# Machine-learning estimates for materials that may not exist (not calculations)

glassy Sn0.52Ga0.25Zn0.23Ox
functional: ML-r2SCAN+rVV10
remark: a learned potential made the glass
density: 6.16 g/cm³

amorphous Ga33In30Zn29Al8 oxide
functional: ML-r2SCAN+rVV10
remark: a learned potential made the glass
density: 5.69 g/cm³

glassy zinc indium tin oxide (Zn0.52In0.31Sn0.17O1.325)
functional: ML-r2SCAN+rVV10
remark: a learned potential made the glass
density: 6.30 g/cm³

amorphous Sn7Ge93
functional: ML-r2SCAN+rVV10
remark: a learned potential made the glass
density: 5.49 g/cm³

glassy Sn–Te–S (8 at.% Sn, 86 at.% Te and 6 at.% S)
functional: ML-r2SCAN+rVV10
remark: a learned potential made the glass
density: 5.72 g/cm³

amorphous Zr43Hf32Al25 oxide
functional: ML-r2SCAN+rVV10
remark: a learned potential made the glass
density: 6.42 g/cm³

amorphous Te39Ca36Ta25 oxide
functional: ML-r2SCAN+rVV10
remark: a learned potential made the glass
density: 5.51 g/cm³

glassy Ge–Si–Se (28 at.% Ge, 8 at.% Si and 64 at.% Se)
functional: ML-r2SCAN+rVV10
remark: a learned potential made the glass
density: 4.03 g/cm³

amorphous Nb54Al46 oxide
functional: ML-r2SCAN+rVV10
remark: a learned potential made the glass
density: 4.02 g/cm³

amorphous Si7Ge4Te73As16
functional: ML-r2SCAN+rVV10
remark: a learned potential made the glass
density: 5.28 g/cm³

glassy Ge–As–Se–S (20 at.% Ge, 33 at.% As, 23 at.% Se and 24 at.% S)
functional: ML-r2SCAN+rVV10
remark: a learned potential made the glass
density: 3.94 g/cm³

glassy Si-Mg-O-N (cation ratio Si:Mg = 88:12, N/(N+O) = 0.5)
functional: ML-r2SCAN+rVV10
remark: a learned potential made the glass
density: 2.78 g/cm³